Estimates, from a fitted model

Q: What is the ML-estimated lattice constant c of H3K4LiO16S4 (P41, #76)?
A: 8.22 Å.